Surrogate-model predictions

surrogate r2SCAN run on hexagonal ZnO (space group P63mc), interstitial Co diffusion, wurtzite, neutral finished: migration barrier = 0.48 eV
estimated HSE06 run on monoclinic HfO2, Mn–N complex (Mn_i–N_i) finished: binding energy (positive if they attract) (Mn_i(0) + N_i(-3) → Mn_i–N_i(-3)) = 0.56 eV
estimated HSE06 run on HfZrO4 (space group Pc), Ti on Zr's site next to interstitial Na, an ordered alloy finished: binding energy (positive if they attract) (Ti_Zr(+1) + Na_i(+1) → Ti_Zr–Na_i(+2)) = 0.27 eV
estimated r2SCAN run on hexagonal SiC (space group P63mc), diffusion of Si-site K via Si vacancies, 4H, +1 charge state finished: migration barrier = 4.9 eV
ML-estimated HSE06 run on c-Si, Ag–Te complex (Ag_Si–Te_Si) (remark: shallow levels aren't counted) finished: transition level above valence band (0/-1) = 0.91 eV
ML-HSE06 run on zinc-blende GaAs, Fe–Sc complex (Fe_Ga–Sc_Ga) (remark: shallow levels aren't counted) finished: transition level above valence band (0/-1) = 0.5 eV
ML-HSE06 run on anatase (TiO2), Cu–vacancy complex (Cu_Ti–V_Ti) (remark: shallow levels aren't counted) finished: transition level above valence band (-6/-7) = 2.35 eV
surrogate HSE06 run on hexagonal La2O3 (space group P-3m1), Al–Ca complex (Al_La–Ca_La) finished: binding energy (positive if they attract) (Al_La(+1) + Ca_La(0) → Al_La–Ca_La(+1)) = 0.42 eV
surrogate HSE06 run on BN (space group F-43m), C on B's site next to La on B's site finished: binding energy (positive if they attract) (C_B(-1) + La_B(0) → C_B–La_B(-1)) = 1.28 eV
surrogate HSE06 run on monoclinic ZrO2 (space group P21/c), diffusion of Zr-site Ni via Zr vacancies, monoclinic, +2 charge state finished: migration barrier = 3.03 eV
ML-predicted HSE06 run on cubic CaF2 (space group Fm-3m), Si–Li complex (Si_Ca–Li_i) (remark: shallow levels aren't counted) finished: transition level below conduction band (+1/-1) = 1.68 eV
estimated HSE06 run on diamond-cubic Ge (space group Fd-3m), Zn on Ge's site next to interstitial Ni finished: binding energy (positive if they attract) (Zn_Ge(-2) + Ni_i(0) → Zn_Ge–Ni_i(-2)) = 0.18 eV
ML-estimated HSE06 run on 2H-MoS2 (space group P63/mmc), Na on Mo's site next to Si on Mo's site finished: binding energy (positive if they attract) (Fermi level at the valence band's top) = 1.31 eV
ML-HSE06 run on monoclinic InGaZnO4 (space group P2/m), Ti–Li complex (Ti_Ga–Li_i), ordered alloy phase finished: binding energy (positive if they attract) (Ti_Ga(+1) + Li_i(+1) → Ti_Ga–Li_i(+2)) = -0.3 eV
ML-predicted HSE06 run on 2H-WS2 (space group P63/mmc), S on W's site next to interstitial Cu finished: binding energy (positive if they attract) (S_W(-1) + Cu_i(0) → S_W–Cu_i(-1)) = 1.52 eV
ML-estimated r2SCAN run on hexagonal BeO (space group P63mc), interstitial Se diffusion, wurtzite, -2 charge state finished: migration barrier = 2.17 eV
ML-estimated HSE06 run on monoclinic Ga2O3, P–Y complex (P_Ga–Y_Ga) finished: binding energy (positive if they attract) (P_Ga(+2) + Y_Ga(0) → P_Ga–Y_Ga(+2)) = 0.22 eV
estimated HSE06 run on zinc-blende ZnS (space group F-43m), W–vacancy complex (W_Zn–V_S) (remark: shallow levels aren't counted) finished: transition level above valence band (+4/+2) = 0.43 eV
ML-predicted HSE06 run on orthorhombic Si2N2O (space group Cmc21), Se–Li complex (Se_O–Li_i) (remark: shallow levels aren't counted) finished: transition level above valence band (+2/+1) = 0.18 eV
estimated HSE06 run on alpha-quartz GeO2, F–Ga complex (F_O–Ga_O) (remark: shallow levels aren't counted) finished: transition level below conduction band (+4/+2) = 3.95 eV
estimated HSE06 run on alpha-quartz SiO2 (space group P3221), Sb on Si's site next to a vacancy of Si finished: binding energy (positive if they attract) (Sb_Si(+1) + v_Si(-2) → Sb_Si–v_Si(-1)) = 3.99 eV
surrogate HSE06 run on 3C-GaP, B–Cr complex (B_Ga–Cr_i) (remark: shallow levels aren't counted) finished: transition level above valence band (+1/0) = 1.35 eV
surrogate HSE06 run on zinc-blende SiGe, Pd–Sb complex (Pd_Ge–Sb_Si), ordered alloy phase finished: binding energy (positive if they attract) (Pd_Ge(0) + Sb_Si(+1) → Pd_Ge–Sb_Si(+1)) = 0.35 eV
ML-predicted r2SCAN run on ZnSe (space group F-43m), In migration by the interstitial mechanism, zinc-blende, charge +3 finished: migration barrier = 1.28 eV